These calculated values have been blurred a little, so none is exact

compound, symmetry, system, functional, (+1/0) level relative to the valence band maximum [eV]
HfO2, Pca21, Si on Hf's site, approximate hybrid DFT (HSE06), 0.92